Surrogate-model predictions

Q: What does surrogate HSE06 give for As on C's site next to Sr on C's site in C [Fd-3m] (remark: shallow levels aren't counted)?
A: The (0/1+) donor level below the conduction band is 2.95 eV.

Task: estimate the surrogate HSE06 result for the As-Si pair (As_Si–Si_i) in zinc-blende Si0.5Ge0.5 (atomically ordered alloy) (remark: shallow levels aren't counted).
Answer: (1+/3+) transition level below the conduction band 1 eV

Q: What does surrogate HSE06 give for the Cu-Na pair (Cu_Mg–Na_Mg) in rock-salt MgO (remark: shallow levels aren't counted)?
A: The (1−/0) acceptor level below the conduction band is 4.91 eV.

Task: estimate the ML-HSE06 result for the Re-Li pair (Re_Ga–Li_i) in wurtzite GaN [P6_3mc] (remark: shallow levels aren't counted).
Answer: (3+/4+) transition level below the conduction band 2.98 eV

Task: estimate the ML-predicted HSE06 result for the Be-Cl pair (Be_Zr–Cl_O) in monoclinic ZrO2 (remark: shallow levels aren't counted).
Answer: (1+/3+) transition level below the conduction band 4.51 eV

Q: What does ML-estimated HSE06 give for the Fe-O pair (Fe_Al–O_i) in wurtzite AlN [P6_3mc] (remark: shallow levels aren't counted)?
A: The (0/1+) donor level below the conduction band is 4.93 eV.

Q: What does ML-predicted HSE06 give for the Li-O pair (Li_i–O_i) in α-quartz SiO2 [P3_221] (remark: shallow levels aren't counted)?
A: The (0/1+) donor level below the conduction band is 5.08 eV.

Q: What does ML-predicted HSE06 give for the Ge-Sc pair (Ge_Zr–Sc_Zr) in ordered Hf0.5Zr0.5O2 [Pc] (atomically ordered alloy) (remark: shallow levels aren't counted)?
A: The (0/1+) donor level below the conduction band is 4.95 eV.